Calculated results with some random noise added

| compound | system | method | remark | binding energy (positive if they attract) (Mg_Hf(-2) + F_i(-1) → Mg_Hf–F_i(-3)) [eV] |
|---|---|---|---|---|
| monoclinic HfO₂ | complex formed by magnesium substituting for hafnium and interstitial fluorine | approximate hybrid DFT (HSE06) | Mg_Hf–F_i can rearrange into a lower defect; F_i can rearrange into a lower defect | -0.09 |